Machine-learning estimates, not calculations

## wurtzite gallium nitride in P63mc, Mo-for-Ga substitution neighboring Be in an interstitial position
ML-estimated HSE06 results
remark: shallow levels aren't counted
(+4/+3) CTL above the VBM: 0.66 eV

## zinc-blende ZnS in F-43m, C-for-Zn substitution neighboring a vacant S site
ML-predicted HSE06 results
remark: shallow levels aren't counted
(−1/−2) CTL above the VBM: 2.92 eV

## HfZrO4 in Pc, K on Zr's site next to W on Hf's site, an ordered alloy
ML-estimated HSE06 results
remark: shallow levels aren't counted
(−5/−6) CTL above the VBM: 5.4 eV

## zinc-blende SiGe, Au-for-Ge substitution neighboring a Sb-for-Si substitution, alloy in an ordered configuration
surrogate HSE06 results
remark: shallow levels aren't counted
(+1/0) CTL above the VBM: 0.03 eV

## α-Al2O3 in R-3c, Fe on Al's site next to P on O's site
ML-HSE06 results
remark: shallow levels aren't counted
(−2/−3) CTL above the VBM: 7.94 eV

## monoclinic HfO2 in P21/c, Si on O's site next to interstitial Na
ML-estimated HSE06 results
remark: shallow levels aren't counted
(+5/+3) CTL above the VBM: 2.47 eV

## diamond-cubic Ge in Fd-3m, B on Ge's site next to O on Ge's site
surrogate HSE06 results
remark: shallow levels aren't counted
(+1/0) CTL above the VBM: 0.38 eV

## wurtzite aluminum nitride, Sn-for-Al substitution neighboring a Ti-for-Al substitution
ML-HSE06 results
remark: shallow levels aren't counted
(+2/+1) CTL above the VBM: 2.94 eV